Estimates for ideal, clean interfaces

According to ML-predicted r2SCAN+rVV10, I4/mmm La2BiO2(103) on P4/mmm MnPt(101) has a work of separation (WoS) of 1.59 J/m².
According to ML-predicted r2SCAN+rVV10, a film of hexagonal Ta5N6(0001) on antifluorite Na2O(111) (remark: this method failed a lab check: work of separation) has a work of separation (WoS) of 1.11 J/m².
According to ML-predicted r2SCAN+rVV10, a film of tetragonal ZrH2(101) on cubic SrMg(100) has a work of separation (WoS) of 1.46 J/m².
According to ML-predicted r2SCAN+rVV10, a film of cubic AuZn(100) on rhombohedral HgIn(10-14) has a work of separation (WoS) of 1.69 J/m².
At the ML-predicted r2SCAN+rVV10 level, P63/mmc Hf2S(10-10) on I41md NbAs(101) shows a work of separation (WoS) of 3.21 J/m².
At the ML-predicted r2SCAN+rVV10 level, a Cd(0001)/PtSi(210) stack (remark: this method has passed no lab check, and failed one on pairs that react) shows an interfacial cleavage energy of 1.55 J/m².
At the ML-predicted r2SCAN+rVV10 level, a film of hcp Os(0001) on trigonal TiTe2(0001) shows a work of separation (WoS) of 1.7 J/m².
According to ML-predicted r2SCAN+rVV10, a film of fluorite-type DyH2(110) on Chevrel-phase Mo3Te4(01-12) has a work of separation (WoS) of 1.29 J/m².
At the ML-predicted r2SCAN+rVV10 level, a film of rhombohedral LaAlO3(10-14) on cubic BeSe(100) shows a work of separation (WoS) of 1.54 J/m².
According to ML-predicted r2SCAN+rVV10, a Ca(111)/YF3(010) stack (remark: this method failed a lab check: a work of adhesion's change between two substrates) has an interfacial cleavage energy of 0.57 J/m².
At the ML-predicted r2SCAN+rVV10 level, a film of tetragonal MnIr(110) on tetragonal Ba2PbO4(001) (remark: this method failed a lab check: work of separation) shows a work of separation (WoS) of 1.86 J/m².
According to ML-predicted r2SCAN+rVV10, a film of AuCu3-type TmIn3(100) on perovskite Ti3AlN(100) has a work of separation (WoS) of 2.5 J/m².
At the ML-predicted r2SCAN+rVV10 level, a film of tetragonal Ni3P(110) on cubic TiIr3(110) shows a work of separation (WoS) of 3.7 J/m².
According to ML-predicted r2SCAN+rVV10, a film of tetragonal FePt(001) on orthorhombic InPO4(010) (remark: this method failed a lab check: work of separation) has a work of separation (WoS) of 1.6 J/m².
According to ML-predicted r2SCAN+rVV10, a film of cubic ScPd3(110) on monoclinic Ti8Se3(20-1) has a work of separation (WoS) of 4.29 J/m².
At the ML-predicted r2SCAN+rVV10 level, a film of cubic RuAl(100) on bcc Nb(100) shows a work of separation (WoS) of 5.91 J/m².
According to ML-predicted r2SCAN+rVV10, a film of cubic YZn(111) on cubic BaF2(110) (remark: this method failed a lab check: work of separation) has a work of separation (WoS) of 1.18 J/m².
At the ML-predicted r2SCAN+rVV10 level, I41/amd MoB(001) on Fm-3m CsH(110) (remark: this method failed a lab check: work of separation) shows a work of separation (WoS) of 0.85 J/m².
At the ML-predicted r2SCAN+rVV10 level, a film of tetragonal ZrSiSe(001) on tetragonal ZnGa2S4(100) (remark: this method failed a lab check: work of separation) shows a work of separation (WoS) of 0.26 J/m².
At the ML-predicted r2SCAN+rVV10 level, a film of cubic NaBr(110) on cubic CsPbF3(110) shows a work of separation (WoS) of 0.37 J/m².
At the ML-predicted r2SCAN+rVV10 level, P4/mmm MnAl(001) on Fm-3m ZrN(100) shows a work of separation (WoS) of 2.46 J/m².
According to ML-predicted r2SCAN+rVV10, a film of orthorhombic Ru2Si(100) on orthorhombic PdSi(101) has a work of separation (WoS) of 3.89 J/m².
At the ML-predicted r2SCAN+rVV10 level, a film of tetragonal Nb3B2(100) on orthorhombic CaTi2O4(010) shows a work of separation (WoS) of 3.16 J/m².
At the ML-predicted r2SCAN+rVV10 level, a film of fcc Cu(110) on cubic AgBr(110) (remark: this method failed a lab check: work of separation) shows a work of separation (WoS) of 1.52 J/m².